tricalcium dinitride (Ca3N2) [Pnma, orthorhombic], (1 0 1) face, from the bulk band edges by ML-r2SCAN+rVV10 -> E_vac − E_VBM 2.5 eV
BiRhO3 [Pnma], (001) surface, from the bulk band edges by ML-hybrid DFT (HSE06) -> E_vac − E_VBM 5.3 eV
Ti2Sr3O7(0 0 1) [I4/mmm, tetragonal], from the bulk band edges by ML-DFT (r2SCAN) -> E_vac − E_VBM 4.0 eV
TiLiScO4(1 0 1) [P4/nmm, tetragonal], from the bulk band edges by ML-hybrid DFT (HSE06) -> E_vac − E_VBM 6.9 eV
LiB3C3N2(1 2 1) [Pnma, orthorhombic], from the bulk band edges by ML-hybrid DFT (HSE06) -> E_vac − E_VBM 5.4 eV
ZnAg2GeS4(0 0 1) [I-42m, tetragonal], from the bulk band edges by ML-DFT (r2SCAN) -> E_vac − E_VBM 5.0 eV
Mg4TeSe2S(1 1 4) [P-4m2, tetragonal], from the bulk band edges by ML-r2SCAN+rVV10 -> E_vac − E_VBM 5.9 eV
In2TaO5 [Pc], (110) surface, from the bulk band edges by ML-DFT (r2SCAN) -> E_vac − E_VBM 5.5 eV
C14H16CdN2O6Se(1 0 0) [C2/c, monoclinic], from the bulk band edges by ML-hybrid DFT (HSE06) -> E_vac − E_VBM 6.0 eV
CaHf4N6 [P2/m], (111) surface, from the bulk band edges by ML-DFT (r2SCAN) -> E_vac − E_VBM 4.2 eV
SrCu2Te2O6Cl2(1 1 -1) [P21, monoclinic], from the bulk band edges by ML-hybrid DFT (HSE06) -> E_vac − E_VBM 7.3 eV
ZrAgLaS4(0 1 1) [Imma, orthorhombic], from the bulk band edges by ML-hybrid DFT (HSE06) -> E_vac − E_VBM 4.6 eV
CoScF6(1 1 1) [Fm-3m, cubic], from the bulk band edges by ML-r2SCAN+U -> E_vac − E_VBM 10.5 eV
NaSbS2O8(4 0 -3) [C2/m, monoclinic], from the bulk band edges by ML-hybrid DFT (HSE06) -> E_vac − E_VBM 8.1 eV
titania (TiO2) [C2/m, monoclinic], (2 0 -1) face, from the bulk band edges by ML-hybrid DFT (HSE06) -> E_vac − E_VBM 8.5 eV
CaAl9HfO18B(11-20) [P63/m, hexagonal], from the bulk band edges by ML-hybrid DFT (HSE06) -> E_vac − E_VBM 7.6 eV
Li4Cs2SbAs(0 0 1) [Pmm2, orthorhombic], from the bulk band edges by ML-hybrid DFT (HSE06) -> E_vac − E_VBM 1.7 eV
Na2Co2MnO6 [C2/m], (010) surface, from the bulk band edges by ML-DFT (r2SCAN) -> E_vac − E_VBM 4.9 eV
trechmannite AgAsS2(11-23), from the bulk band edges by ML-hybrid DFT (HSE06) -> E_vac − E_VBM 6.0 eV
CrMnGeO6(1 0 0) [P42nm, tetragonal], from the bulk band edges by ML-hybrid DFT (HSE06) -> E_vac − E_VBM 8.7 eV
ZrPtBa3S6(1 0 1) [Cc, monoclinic], from the bulk band edges by ML-hybrid DFT (HSE06) -> E_vac − E_VBM 5.1 eV
strontium lutetium oxide (SrLu2O4) [Pnma, orthorhombic], (1 1 0) face, from the bulk band edges by ML-hybrid DFT (HSE06) -> E_vac − E_VBM 5.9 eV
BaFe2P4O14(0 0 1) [P-1, triclinic], from the bulk band edges by ML-hybrid DFT (HSE06) -> E_vac − E_VBM 9.2 eV
CdAgHgAs2O8 [C2/m], (111) surface, from the bulk band edges by ML-DFT (r2SCAN) -> E_vac − E_VBM 7.0 eV
C16H19N2Sb(0 0 1) [P-1, triclinic], from the bulk band edges by ML-hybrid DFT (HSE06) -> E_vac − E_VBM 5.1 eV
Sn2MnO5(0 0 1) [P-1, triclinic], from the bulk band edges by ML-hybrid DFT (HSE06) -> E_vac − E_VBM 6.6 eV
BaHfS3(1 0 1) [Pnma, orthorhombic], from the bulk band edges by ML-hybrid DFT (HSE06) -> E_vac − E_VBM 6.0 eV
Ca2Ba2SbAsO(1 1 2) [I4mm, tetragonal], from the bulk band edges by ML-DFT (r2SCAN) -> E_vac − E_VBM 2.9 eV
MgSe3(1 0 1) [P-421m, tetragonal], from the bulk band edges by ML-hybrid DFT (HSE06) -> E_vac − E_VBM 6.0 eV
LAH (LiAlH4) [I41/a, tetragonal], (1 0 1) face, from the bulk band edges by ML-DFT (r2SCAN) -> E_vac − E_VBM 6.8 eV
FePS [P21/c], (010) surface, from the bulk band edges by ML-hybrid DFT (HSE06) -> E_vac − E_VBM 5.9 eV
Bi4Sb2Te9 [C2/c], (31-1) surface, from the bulk band edges by ML-hybrid DFT (HSE06) -> E_vac − E_VBM 4.9 eV